Machine-learning estimates, not calculations

At the ML-r²SCAN+rVV10 level, CuBS<sub>2</sub> (103) covered by sodium phosphide (10-10) shows a work of separation W<sub>sep</sub> of 1.02 J m⁻².
According to ML-r²SCAN+rVV10, platinum ditelluride (0001) covered by gold (111) has a work of separation W<sub>sep</sub> of 1.13 J m⁻².
At the ML-r²SCAN+rVV10 level, P42/n Zr3Ge(100) on P-62m TaN(10-11) shows a work of separation W<sub>sep</sub> of 4.14 J m⁻².
At the ML-r²SCAN+rVV10 level, the interface between strontium (001) and anti-anatase-type dimolybdenum nitride (001) (remark: this method has passed no lab check, and failed one on pairs that react) shows a work of separation W<sub>sep</sub> of 1.62 J m⁻².
According to ML-r²SCAN+rVV10, Ti<sub>5</sub>Si<sub>4</sub> (101) covered by LaZn<sub>5</sub> (11-21) has a work of separation W<sub>sep</sub> of 2.82 J m⁻².
According to ML-r²SCAN+rVV10, platinum (100) covered by ZrPtGe (100) has a work of separation W<sub>sep</sub> of 5.43 J m⁻².
According to ML-r²SCAN+rVV10, LiGa (111) covered by zirconium monogermanide (001) has a work of separation W<sub>sep</sub> of 1.38 J m⁻².
According to ML-r²SCAN+rVV10, the interface between lanthanum (111) and orthorhombic perovskite-type lanthanum gallate (010) (remark: this method failed a lab check: a work of adhesion's change between two substrates) has a work of separation W<sub>sep</sub> of 3.44 J m⁻².
At the ML-r²SCAN+rVV10 level, HoTl (111) covered by LaRh<sub>2</sub> (111) shows a work of separation W<sub>sep</sub> of 3.08 J m⁻².
At the ML-r²SCAN+rVV10 level, F-43m NiMnSb(111) on Pm-3m Ti3AlC(100) shows a work of separation W<sub>sep</sub> of 3.18 J m⁻².
According to ML-r²SCAN+rVV10, CaSnF<sub>6</sub> (01-12) covered by diplatinum silicide (100) (remark: this method failed a lab check: work of separation) has a work of separation W<sub>sep</sub> of 0.47 J m⁻².
According to ML-r²SCAN+rVV10, sodium (110) covered by titanium trialuminide (101) has a work of separation W<sub>sep</sub> of 1.27 J m⁻².
According to ML-r²SCAN+rVV10, hexagonal cadmium sulfide (11-20) covered by CuBSe<sub>2</sub> (103) has a work of separation W<sub>sep</sub> of 0.68 J m⁻².
At the ML-r²SCAN+rVV10 level, magnesium boron nitride (10-12) covered by Nb<sub>3</sub>S<sub>4</sub> (11-20) (remark: this method failed a lab check: work of separation) shows a work of separation W<sub>sep</sub> of 2.04 J m⁻².
At the ML-r²SCAN+rVV10 level, tantalum (111) covered by dicobalt boride (101) shows a work of separation W<sub>sep</sub> of 4.87 J m⁻².
At the ML-r²SCAN+rVV10 level, the interface between gold (111) and rock salt-type vanadium carbide (110) (remark: this method has passed no lab check, and failed one on pairs that react) shows a work of separation W<sub>sep</sub> of 2.66 J m⁻².
According to ML-r²SCAN+rVV10, aluminum niobate (110) covered by zinc germanium phosphide (110) has a work of separation W<sub>sep</sub> of 0.69 J m⁻².
According to ML-r²SCAN+rVV10, Pm-3m YZn(111) on P63/mmc Na3As(0001) (remark: this method failed a lab check: work of separation) has a work of separation W<sub>sep</sub> of 1.54 J m⁻².
According to ML-r²SCAN+rVV10, lithium antimonide (110) covered by HgCdTe<sub>2</sub> (112) [zincblende (110)] has a work of separation W<sub>sep</sub> of 1.16 J m⁻².
At the ML-r²SCAN+rVV10 level, C2/m Ta2Te3(20-1) on P-6m2 WC(10-11) shows a work of separation W<sub>sep</sub> of 1.34 J m⁻².
At the ML-r²SCAN+rVV10 level, V<sub>3</sub>B<sub>4</sub> (001) covered by LaRu<sub>2</sub> (110) shows a work of separation W<sub>sep</sub> of 4.81 J m⁻².
At the ML-r²SCAN+rVV10 level, trigonal lanthanum oxide (01-11) covered by lithium sulfide (111) shows a work of separation W<sub>sep</sub> of 0.93 J m⁻².
At the ML-r²SCAN+rVV10 level, Pd<sub>4</sub>Se (110) covered by yttrium monosilicide (111) shows a work of separation W<sub>sep</sub> of 3.65 J m⁻².
At the ML-r²SCAN+rVV10 level, tetragonal lead titanate (100) covered by Ba<sub>2</sub>ZrO<sub>4</sub> (001) shows a work of separation W<sub>sep</sub> of 1.23 J m⁻².
At the ML-r²SCAN+rVV10 level, Pm-3m ScRh3(111) on P63mc MoN(11-20) shows a work of separation W<sub>sep</sub> of 4.38 J m⁻².
At the ML-r²SCAN+rVV10 level, P4/mmm NbIr(100) on P42/n Zr3Ge(100) shows a work of separation W<sub>sep</sub> of 5.12 J m⁻².
At the ML-r²SCAN+rVV10 level, ErMg (110) covered by Ti<sub>3</sub>O (10-10) shows a work of separation W<sub>sep</sub> of 2.65 J m⁻².
At the ML-r²SCAN+rVV10 level, Cmcm HfSi2(010) on P63/mmc Ti3Al(10-10) shows a work of separation W<sub>sep</sub> of 4.32 J m⁻².
At the ML-r²SCAN+rVV10 level, strontium pyroniobate (010) covered by FeCo (110) (remark: this method failed a lab check: work of separation) shows a work of separation W<sub>sep</sub> of 1.06 J m⁻².
According to ML-r²SCAN+rVV10, ThNi<sub>2</sub> (10-11) covered by Sr<sub>2</sub>Nb<sub>5</sub>O<sub>9</sub> (001) has a work of separation W<sub>sep</sub> of 1.68 J m⁻².
According to ML-r²SCAN+rVV10, Ho<sub>2</sub>O<sub>2</sub>Se (0001) covered by RbHoO<sub>2</sub> (10-14) has a work of separation W<sub>sep</sub> of 0.85 J m⁻².
According to ML-r²SCAN+rVV10, hafnium nitride (100) covered by LiGa (111) has a work of separation W<sub>sep</sub> of 1.31 J m⁻².